Estimates, from a fitted model

Regarding Zn0.5Cd2.5P2, its ML-estimated bandgap is 0.30 eV.
Regarding La4ScSb2NO11, its ML-estimated bandgap is 4.1 eV.
Regarding Li0.8K0.2CdF3, its ML-estimated bandgap is 6.3 eV.
Regarding Rb0.96K0.04Br, its ML-estimated bandgap is 7.2 eV.
Regarding Br3Mg4N2 (Pa-3), its ML-estimated bandgap is 4.8 eV.
Regarding CuGaBr4, its ML-estimated bandgap is 3.4 eV.
Regarding AgCd2InS4, its ML-estimated bandgap is 1.9 eV.
Regarding MnH2NCl2, its ML-estimated bandgap is 4.3 eV.
Regarding Rb3Hf6In3Ir4S24, its ML-estimated bandgap is 2.8 eV.